A fitted model's guesses

With ML-DFT (r2SCAN), we obtain for tetragonal Y-Ir-Pd compound Y5Ir4Pd (space group P4/mmm, No. 123) a plasma frequency of 4.21 eV.